Crystal	Space group	Theory	Remark	Predicted fundamental gap including spin–orbit effects [eV]
Ni2UTa3O12	P2/m	ML-r2SCAN meta-GGA	-	1.05
Pt4PdRh	P4/mmm	ML-r2SCAN meta-GGA	-	0.00
RaPt2O6	P-31m	ML-r2SCAN meta-GGA	-	0.00
InAu4Sb12	Im-3	ML-r2SCAN meta-GGA	-	0.00
Zn2PdCa2	C2/m	ML-r2SCAN meta-GGA	-	0.01
Sn6H8N4O6S2	C2/c	ML-HSE06 hybrid DFT	-	2.74
Rh3Ta2MgSb3	Cc	ML-HSE06 hybrid DFT	-	1.40
Nd5LiSe8	I-4	ML-HSE06 hybrid DFT	4f levels left out	2.09
BaGeN2	I-42d	ML-GW (G0W0@r2SCAN)	-	3.99
PaGa2F11	Ibam	ML-r2SCAN meta-GGA	-	4.22
Ba2ReSbPdO9	P312	ML-r2SCAN meta-GGA	-	1.19
Gd2S3	Pnma	ML-HSE06 hybrid DFT	-	1.30